ML estimates for materials that may not exist (not first-principles results)

* tetragonal LaY2BiThO4Ru (space group P4/nmm): ML-HSE06 net moment 0.000 μB/atom
* orthorhombic Hf4V8Te3As9 (space group Pmc21): ML-r²SCAN net moment 0.001 μB/atom
* tetragonal Y11ThSb8As3 (space group P4/mbm): ML-r2SCAN+rVV10 net moment 0.000 μB/atom
* Hf5ScTaSn3Rh (space group Imma): ML-r2SCAN+rVV10 net moment 0.001 μB/atom
* orthorhombic SiNb14Pd (space group Cmmm): ML-r²SCAN net moment 0.000 μB/atom
* V2BeB2N (space group Cm): ML-r²SCAN net moment 0.000 μB/atom
* monoclinic Cu2NiAsO6 (space group C2/c): ML-r2SCAN+U net moment 0.001 μB/atom
* tetragonal Ca3VCu3O6Br2 (space group P-42m): ML-r2SCAN+rVV10 net moment 0.000 μB/atom
* monoclinic Mg3HgSe3O (space group C2): ML-r²SCAN net moment 0.000 μB/atom
* Cr2Nb3WS12 (space group I41md): ML-r2SCAN+U net moment 0.053 μB/atom
* hexagonal Y3TaC2N2 (space group P63/mmc): ML-r²SCAN net moment 0.000 μB/atom
* Ga2BN3 (space group C2): ML-r²SCAN net moment 0.000 μB/atom
* hexagonal Al2LiN3 (space group P63/mmc): ML-r²SCAN net moment 0.000 μB/atom
* orthorhombic NiPa2O6 (space group Immm): ML-HSE06 net moment 0.000 μB/atom
* triclinic Os2SiO3 (space group P-1): ML-r2SCAN+rVV10 net moment 0.000 μB/atom
* hexagonal ZrAsH (space group P-6m2): ML-r²SCAN net moment 0.000 μB/atom
* cubic Be15MnS16 (space group I-43m): ML-r2SCAN+D4 net moment 0.032 μB/atom
* Ru16BeAl15 (space group Cmmm): ML-r²SCAN net moment 0.000 μB/atom
* trigonal AgTiV2S4 (space group P-3m1): ML-r²SCAN net moment 0.000 μB/atom
* Cd3SbI3 (space group Cmc21): ML-r²SCAN net moment 0.000 μB/atom
* rhombohedral Cu3Ni2Al5 (space group R-3m): ML-r²SCAN net moment 0.000 μB/atom
* monoclinic CaSr2Au8Sn3 (space group C2/m): ML-r²SCAN net moment 0.000 μB/atom
* AgSn3Te4 (space group Pm-3m): ML-r²SCAN net moment 0.000 μB/atom
* MgInPS (space group P3m1): ML-r2SCAN+rVV10 net moment 0.000 μB/atom